Estimates, from a fitted model

# ML-estimated indentation hardness [gigapascals]
Mn7C2.92Ge0.08 | 10
Al6 As1 Co3 S15 Tl3 | 2.5
Ti0.6V0.4C | 33
Hf1 Si1 Te4 | 2.2
Ga5 Se6 (C2/m) | 1.7
Ga0.75Pb0.25CO3 (Pnma) | 4.4
Cl2 O3 Si1 Sr2 | 2.8
Ag4 Cu1 La2 Pt1 | 3.2
Sr2MgP2 | 4.4
Be2 C1 Ca4 Si2 | 4.7
C1 Cd1 S3 | 1.2
NdMn1.39Co0.61Si2 | 6.4
Ag1 As1 Ge1 Se1 | 2.3
Ir1 S1 Sn2 | 4.2
Hf3 N1 S2 | 10
Y3Co1.7Fe0.3Ge3 | 6.5